compound & space group & functional & result \\
\hline
Ag₁₀W₃O₁₄ & P2 & ML-r2SCAN & ion-clamped dielectric constant (r²SCAN) 5.7 \\
LiIn₃P₂S₂ & P3₂ & ML-r2SCAN & electronic part of the relative permittivity (εel) 6.8 \\